Surrogate-model predictions

crystal, symmetry, system, theory, result
zinc-blende GaP, -, F occupying one P site and a single F atom replacing P side by side, estimated HSE06, binding energy (positive if they attract) (F_P(0) + F_P(0) → F_P–F_P(0)) 1.22 eV
corundum (Al2O3), -, nearest-neighbor pair of a Lu_Al substitution and gallium replacing an oxygen atom, estimated HSE06, binding energy for Ga_O(+3) + Lu_Al(0) → Ga_O–Lu_Al(+3) 0.77 eV
monoclinic ZrO2, -, Cr_i-O_i complex, ML-HSE06, binding energy for all-neutral constituents 3.08 eV
cubic Y2O3, Ia-3, substitutional P on the Y site directly beside an empty Y lattice site, surrogate HSE06, binding energy at E_F = the conduction band's bottom -1.45 eV
rutile TiO2, -, Ga replacing a Ti atom beside Cl substituting for O, estimated HSE06, complex binding energy for total charge 0 0.39 eV
monoclinic HfO2, -, H_i interstitial next to a manganese interstitial, ML-HSE06, binding energy evaluated at mid-gap 0.04 eV
"SiGe, ordered as zinc blende (the real alloy is random)", -, Ta in place of one Si atom next to a Ni interstitial, ML-predicted HSE06, Fermi-level-dependent binding energy at the conduction band's bottom 0.39 eV
rutile GeO2, P42/mnm, Cu_Ge-V_O pair, ML-HSE06, binding energy (Fermi level at the valence band's top) 1.06 eV